Learned estimates of DFT results (not simulated directly)

Y4Ni3B8Rh9 (space group I4/m, No. 87) was studied in ML-r2SCAN, where its universal anisotropy index A^U equals 0.272.

Within ML-r2SCAN, YBO2Te (space group Cmc21) is found to have an integrated molar absorption coefficient of the strongest IR band of 2605 km/mol.